Estimated by a model fitted to DFT

* C in Fd-3m, C vacancy beside Bi replacing a C atom: ML-estimated HSE06 binding energy (positive if they attract) (Bi_C(-1) + v_C(-1) → Bi_C–v_C(-2)) 10.11 eV
* zinc-blende GaAs, O on the As sublattice directly beside interstitial O: ML-predicted HSE06 energy gain upon O_As(-1) + O_i(0) → O_As–O_i(-1) 0.91 eV
* bulk hexagonal BN, single C atom replacing B in the first coordination shell of the Nb-on-B substitution: ML-predicted HSE06 neutral-state association energy 0.83 eV
* wurtzite GaN, Mn at a site normally held by Ga and substitutional Ge on the Ga site on neighbouring sites: surrogate HSE06 binding energy at E_F = the valence band's top -0.79 eV
* c-Si, interstitial H next to interstitial Mn: surrogate HSE06 neutral-state association energy 2.22 eV
* 3C-SiC, complex of P at a C site and an extra, interstitial Fe atom: estimated HSE06 pair binding energy at total charge +2 -0.47 eV
* bulk 2H-MoS2, substitutional K on the Mo sublattice paired with a Ti atom occupying a Mo site: ML-predicted HSE06 binding energy for E_F pinned at the conduction band's bottom -1.02 eV
* cubic BAs, complex of Si replacing an As atom and a Sr atom occupying a B site: ML-estimated HSE06 binding energy of the 0 complex 0.97 eV
* sinoite (disilicon dinitride oxide), complex formed by Ge at the Si position and the vanadium interstitial: ML-DFT-HSE06 binding energy (positive if they attract) (Fermi level at the valence band's top) 0.23 eV
* monoclinic ZrO2, complex of In at a Zr site and Mo replacing a Zr atom: ML-HSE06 binding energy (positive if they attract) (Fermi level at the host's own trapped hole's level) -0.03 eV
* ZrSiO4 in I41/amd, N on O's site next to Ta on Zr's site: ML-HSE06 defect-pair binding energy for N_O(0) + Ta_Zr(+1) → N_O–Ta_Zr(+1) 0.18 eV
* HfZrO4 in Pc, nearest-neighbor pair of a Si_Hf substitution and Mn substituting for Zr, an ordered alloy: ML-estimated HSE06 binding energy of the -5 complex -0.56 eV
* CuAu-I ordered InGaAs₂, vanadium interstitial complexed with C at the Ga position, ordered arrangement of the alloy atoms: estimated DFT-HSE06 association energy (p-type limit, EF = Ev, isolated defects minus complex) -0.18 eV
* germanium, 1NN complex of an extra Co atom between lattice sites with the C-on-Ge substitution: estimated HSE06 binding energy (positive if they attract) (C_Ge(0) + Co_i(+1) → C_Ge–Co_i(+1)) -0.01 eV
* rutile SnO2, Al_Sn substitutional defect in the first coordination shell of the Sr-on-Sn substitution: surrogate HSE06 binding energy of the neutral pair 1.32 eV
* hexagonal La2O3 in P-3m1, S_O-Fe_i complex: surrogate HSE06 binding energy (positive if they attract) (S_O(0) + Fe_i(+1) → S_O–Fe_i(+1)) 0.36 eV
* theta-Al2O3, complex of Si substituting for O and Sr replacing an Al atom: ML-estimated HSE06 charge-conserving binding energy for Si_O(+1) + Sr_Al(-1) → Si_O–Sr_Al(0) 1.72 eV
* bixbyite In2O3, Nb_In-H_i pair: estimated HSE06 binding energy associated with Nb_In(+2) + H_i(+1) → Nb_In–H_i(+3) -0.55 eV
* cuprite Cu2O, Ca on Cu's site next to a vacancy of Cu: ML-HSE06 binding energy, neutral complex from neutral partners 3.04 eV
* rutile GeO2, Ca_Ge-Cl_O complex: ML-HSE06 binding energy of the pair in charge state +2 0.54 eV
* baddeleyite-type HfO2, Re_Hf-O_i complex: ML-estimated HSE06 defect-pair binding energy for Re_Hf(+1) + O_i(-2) → Re_Hf–O_i(-1) 0.61 eV
* wurtzite AlN, N monovacancy directly beside an extra Co atom between lattice sites: ML-HSE06 energy lowering upon pairing, v_N(0) + Co_i(0) → v_N–Co_i(0) 2.62 eV
* wurtzite ZnO, Cu on Zn's site next to Ga on O's site: ML-estimated HSE06 E_B (neutral) 1.46 eV
* rhombohedral LaAlO3, Si on Al's site next to Ti on La's site: ML-predicted HSE06 E_B (neutral) 1 eV